{"formula": "CdGa2Se2S2(001) surface", "sg": "C2", "xc": "ML-r²SCAN+rVV10", "VBM depth below vacuum [eV]": 6.10}